Estimates for ideal, clean interfaces

formula & theory & remark & work of separation [J/m²] \\
\hline
Al(001) in contact with LiAlO2(100) (γ-LiAlO2 structure) & ML-estimated r²SCAN+rVV10 & this method failed a lab check: a work of adhesion's change between two substrates & 0.37 \\